Machine-learning estimates, not calculations

compound; method; remark; result
interface between Cu3Au(111) and C-ended W2C(110); ML-predicted r2SCAN+rVV10; this method has passed no lab check, and failed one on pairs that react; ideal work of separation (W_sep) 2.69 J/m^2
body-centered cubic Ta(111) with a monoclinic CuAl(10-1) overlayer; ML-predicted r2SCAN+rVV10; -; separation work 4.32 J/m^2
orthorhombic Pd2B(101) with a tetragonal CoPt(101) overlayer; ML-predicted r2SCAN+rVV10; -; separation work 3.3 J/m^2
hexagonal Ti(0001) with a B2 YbIn(111) overlayer; ML-predicted r2SCAN+rVV10; -; separation work 2.79 J/m^2
hexagonal Ti(10-10) with a tetragonal TaMoN(001) overlayer; ML-predicted r2SCAN+rVV10; -; separation work 3.4 J/m^2
rhombohedral Bi2GeTe4(0001) with a fcc Cu(111) overlayer; ML-predicted r2SCAN+rVV10; this method failed a lab check: work of separation; separation work 1.07 J/m^2
R-3 Mo3Te4(10-11) on P42/mnm MoO2(001); ML-predicted r2SCAN+rVV10; -; separation work 1.14 J/m^2
Fm-3m Ag(100) on I41/amd BaCu2O2(101); ML-predicted r2SCAN+rVV10; this method failed a lab check: work of separation; separation work 0.73 J/m^2
I4/mmm TiGa3(001) on Fm-3m YSb(100); ML-predicted r2SCAN+rVV10; -; separation work 1.55 J/m^2
tetragonal Co2B(211) with an inverse perovskite Ti3AlN(100) overlayer; ML-predicted r2SCAN+rVV10; -; separation work 4.2 J/m^2
Fm-3m NdSb(100) on R-3m Ba2NF(10-14); ML-predicted r2SCAN+rVV10; this method failed a lab check: work of separation; separation work 0.74 J/m^2
Im-3m Li(110) on F-43m ZnSe(110); ML-predicted r2SCAN+rVV10; this method failed a lab check: work of separation; separation work 1.21 J/m^2
rhombohedral ZnPtF6(01-12) with a cubic SiGe(110) overlayer; ML-predicted r2SCAN+rVV10; -; separation work 1.57 J/m^2
A-Nd2O3(01-11) with a hexagonal TiB2(10-11) overlayer; ML-predicted r2SCAN+rVV10; this method failed a lab check: work of separation; separation work 1.67 J/m^2
Fm-3m VN(100) on I4/mcm KN3(001); ML-predicted r2SCAN+rVV10; this method failed a lab check: work of separation; separation work 0.74 J/m^2
hexagonal Nb3Se4(11-20) with a hexagonal Be(0001) overlayer; ML-predicted r2SCAN+rVV10; -; separation work 0.85 J/m^2
orthorhombic Ni2Si(001) with a tetragonal MoO2(001) overlayer; ML-predicted r2SCAN+rVV10; -; separation work 2.22 J/m^2
Fd-3m LaRu2(100) on C2/c BiO2(100); ML-predicted r2SCAN+rVV10; this method failed a lab check: work of separation; separation work 4.89 J/m^2
tetragonal SnO2(100) with a D03 Fe3Si(110) overlayer; ML-predicted r2SCAN+rVV10; this method failed a lab check: work of separation; separation work 2.85 J/m^2
orthorhombic RbO(011) with an orthorhombic Ge2ON2(100) overlayer; ML-predicted r2SCAN+rVV10; -; separation work 1.13 J/m^2
B1 LuN(100) with a cubic BAs(100) overlayer; ML-predicted r2SCAN+rVV10; -; separation work 2.6 J/m^2
cubic CsF(100) with a rhombohedral KDyS2(0001) overlayer; ML-predicted r2SCAN+rVV10; -; separation work 0.34 J/m^2
SiC(110) (F-43m) with a tetragonal Mo2N(100) overlayer; ML-predicted r2SCAN+rVV10; this method failed a lab check: work of separation; separation work 3.03 J/m^2
B2 LiTl(111) with a tetragonal Nb5Si3(101) overlayer; ML-predicted r2SCAN+rVV10; -; separation work 1.97 J/m^2
tetragonal Ti3Ge(101) with a tetragonal TaO2(100) overlayer; ML-predicted r2SCAN+rVV10; -; separation work 2.68 J/m^2
rhombohedral AgScO2(01-12) with a rhombohedral Y2C(0001) overlayer; ML-predicted r2SCAN+rVV10; this method failed a lab check: work of separation; separation work 3.03 J/m^2
P63/mmc Cr2AlC(0001) on Pnma LaFeO3(110); ML-predicted r2SCAN+rVV10; this method failed a lab check: work of separation; separation work 2.1 J/m^2
P-3m1 PtS2(0001) on Pnma GeS(100); ML-predicted r2SCAN+rVV10; -; separation work 0.36 J/m^2
interface between Ir(001) and N-ended tungsten carbide-structured TaN(0001); ML-predicted r2SCAN+rVV10; this method has passed no lab check, and failed one on pairs that react; ideal work of separation (W_sep) 3.46 J/m^2
spinel ZnCr2O4(100) with a trigonal Te(10-10) overlayer; ML-predicted r2SCAN+rVV10; -; separation work 0.52 J/m^2
orthorhombic TaVO5(100) with a rhombohedral Ni3S2(10-11) overlayer; ML-predicted r2SCAN+rVV10; this method failed a lab check: work of separation; separation work 0.4 J/m^2
monoclinic Hf2Te(100) with a hexagonal ScB2(11-20) overlayer; ML-predicted r2SCAN+rVV10; -; separation work 2.46 J/m^2